ML-r2SCAN+rVV10 with HSE06 band edges gives a Ce(111)/Na2O(110) (antifluorite type) stack a Schottky barrier Φn of 0.03 eV.

ML-r²SCAN gives the (001) As1 Cd1 surface (space group Pbca) a valence band maximum below the vacuum level of 4.71 eV.

ML-r²SCAN gives CoOs on an a-Al2O3 substrate, with 4.5 O/nm² at the interface (remark: a learned potential made the glass) an unrelaxed Wad of 1.70 J m-2.

ML-r2SCAN with HSE06 band edges predicts that a TiRe/Ge(100) Schottky contact (remark: this method failed a lab check) has a Schottky barrier Φn of 0.46 eV.

ML-r2SCAN+rVV10 predicts that As1 At1 Zn1 (space group P-1) has a hole eff. mass of 0.53 m_e.

ML-r²SCAN predicts that the (110) Ba3 In1 Mo1 O9 Pu1 surface (space group P-1) has a surface formation energy of 0.94 J m-2.

ML-HSE06 predicts that the (11-2) surface of NaCeO(AsO4) (space group C2/c) (from the bulk band edges) has a valence band maximum below the vacuum level of 8.12 eV.

ML-HSE06 predicts that In4 O7 (space group P4mm) has a predicted band gap of 1.79 eV.

ML-r2SCAN with HSE06 band edges predicts that a vacant O site (Va_O) in ordered Ba0.5Ca0.5O (space group Pnma) (under the most favorable growth conditions for the defect) (remark: further charges may be stable) has a formation energy with the Fermi level at midgap of -0.68 eV.

ML-r²SCAN gives glassy tin niobium zinc oxide (Sn0.52Nb0.26Zn0.22O1.91) (remark: a learned potential made the glass) a low-frequency dielectric constant of 16.6.

ML-r2SCAN+rVV10 predicts that glassy Al-Bi-Y-O (cation ratio Al:Bi:Y = 49:42:9) (remark: a learned potential made the glass) has a density of 6.19 g/cm³.

ML-HSE06 gives glassy Ge-As (49 at.% As, balance Ge) (remark: a learned potential made the glass) a predicted gap without tail states of 1.59 eV.